* LiLuTi2O6 (C2/c): ML-DFT-r2SCAN c-axis hole mass m_h,c 2.12 m0